Calculated results with some random noise added

Diffusion of interstitial gallium in cubic Sc2O3 (Ia-3) (bixbyite, singly positive) was studied in approximate HSE06, where its migration barrier for 3D diffusion equals 1.14 eV.
Within approximate HSE06, the vacancy–zirconium complex (V_Hf–Zr_Hf) in monoclinic HfO2 (remark: Zr_Hf–v_Hf(-4) may not be converged; v_Hf(-4) may not be converged) is found to have a pairing energy for (Zr_Hf–V_Hf) (q = -4) formed from Zr_Hf (q = 0) + V_Hf (q = -4) (energy cost of separating the pair) of -0.19 eV.
Within approximate HSE06, the vacancy–niobium complex (V_W–Nb_W) in 2H-WSe2 is found to have a pairing energy for (Nb_W–V_W) (q = -2) formed from Nb_W (q = -1) + V_W (q = -1) (energy cost of separating the pair) of -0.6 eV.
Within approximate HSE06, the fluorine–zirconium complex (F_i–Zr_In) in bixbyite In2O3 (Ia-3) (remark: F_i can rearrange into a lower defect) is found to have a pairing energy for (Zr_In–F_i) (q = 0) formed from Zr_In (q = +1) + F_i (q = -1) (energy cost of separating the pair) of 0.69 eV.
The vacancy–nitrogen complex (V_W–N_S) in 2H-WS2 was studied in approximate HSE06, where its trap level Et − Ev (2-/-) equals 0.15 eV.
Diffusion of interstitial zirconium in tetragonal HfSiO4 (I41/amd) (zircon-type, net charge +4) was studied in approximate HSE06, where its migration barrier along [0 0 1] equals 1.46 eV.
Within approximate r2SCAN, diffusion of interstitial hydrogen in tetragonal ZrO2 (P42/nmc) (tetragonal, singly positive) is found to have a migration barrier for 3D diffusion of 0.56 eV.
Si on As's site next to Zn on Ga's site in zinc-blende GaAs (F-43m) was studied in approximate HSE06, where its pairing energy for neutral pair from neutral constituents (energy cost of separating the pair) equals 0.34 eV.
A vacancy of N next to interstitial H in wurtzite AlN (P63mc) was studied in approximate HSE06, where its pairing energy for (V_N–H_i) (q = -2) formed from V_N (q = -1) + H_i (q = -1) (energy cost of separating the pair) equals -0.03 eV.
Diffusion of interstitial antimony in monoclinic InGaZnO4 (P2/m) (ordered crystalline, triply positive) was studied in approximate HSE06 (remark: In r2SCAN a form with the displaced host atom further from the guest, or the host further rearranged, lies up to 0.3 eV below the lowest compact form), where its migration barrier along [0 1 0] equals 1.53 eV.
The carbon–scandium complex (C_i–Sc_Si) in 4H-SiC was studied in approximate HSE06, where its pairing energy for (Sc_Si–C_i) (q = 0) formed from Sc_Si (q = -1) + C_i (q = +1) (energy cost of separating the pair) equals 1.27 eV.
S on N's site next to interstitial F in wurtzite GaN (P63mc) was studied in approximate HSE06 (remark: the host may rearrange around S_N–F_i(+2)), where its trap level Et − Ev (0/2+) equals 0.18 eV.
The yttrium–oxygen complex (Y_Ca–O_F) in cubic CaF2 was studied in approximate HSE06 (remark: the host may rearrange around O_F–Y_Ca(-2); the host may rearrange around Y_Ca(-1)), where its pairing energy for (O_F–Y_Ca) (q = -2) formed from O_F (q = -1) + Y_Ca (q = -1) (energy cost of separating the pair) equals 0.22 eV.
The zinc–nitrogen complex (Zn_Al–N_O) in corundum (Al2O3) was studied in approximate HSE06 (remark: N_O–Zn_Al(+4) may not be converged; the host may rearrange around N_O–Zn_Al(+3)), where its trap level Et − Ev (3+/4+) equals -0.06 eV.
The molybdenum vacancy (V_Mo) in 2H-MoS2 was studied in approximate HSE06, where its trap level Et − Ev (-/0) equals 0.62 eV.
Diffusion of titanium-site magnesium via titanium vacancies in hexagonal Ti (P63/mmc) (hcp) was studied in approximate r2SCAN, where its migration barrier in the (0 0 1) plane equals 0.68 eV.
Be on Ga's site next to C on O's site in β-Ga2O3 (C2/m) was studied in approximate HSE06, where its pairing energy for (Be_Ga–C_O) (q = -1) formed from Be_Ga (q = -1) + C_O (q = 0) (energy cost of separating the pair) equals -0.8 eV.
The vacancy–oxygen complex (V_B–O_N) in zinc-blende BN was studied in approximate HSE06, where its trap level Et − Ev (-/0) equals 2.46 eV.
The nitrogen–germanium complex (N_O–Ge_Y) in cubic Y2O3 was studied in approximate HSE06, where its trap depth Ec − Et (2-/0) equals 1.95 eV.
Within approximate HSE06, the hydrogen–niobium complex (H_i–Nb_Ti) in rutile (TiO2) (remark: sensitive to the host's soft mode) is found to have a pairing energy for Fermi level at the host's own trapped electron's level (energy cost of separating the pair) of -0.02 eV.
The nickel–gallium complex (Ni_i–Ga_Si) in diamond cubic Si (Fd-3m) was studied in approximate HSE06, where its pairing energy for (Ga_Si–Ni_i) (q = -1) formed from Ga_Si (q = -1) + Ni_i (q = 0) (energy cost of separating the pair) equals -0.39 eV.
Be on C's site next to N on C's site in C (Fd-3m) was studied in approximate HSE06, where its trap depth Ec − Et (0/+) equals 5.34 eV.
Li on Be's site next to a vacancy of Be in wurtzite BeO (P63mc) was studied in approximate HSE06 (remark: Li_Be–v_Be(+2) can rearrange into a lower defect; the host may rearrange around Li_Be–v_Be(+2); Li_Be–v_Be can rearrange into a lower defect), where its pairing energy for (Li_Be–V_Be) (q = +2) formed from Li_Be (q = +1) + V_Be (q = +1) (energy cost of separating the pair) equals 0.06 eV.
Within approximate HSE06, Si on Sb's site next to a vacancy of Sb in zinc-blende GaSb (F-43m) (remark: Si_Sb–v_Sb can rearrange into a lower defect; v_Sb can rearrange into a lower defect) is found to have a pairing energy for neutral pair from neutral constituents (energy cost of separating the pair) of 1 eV.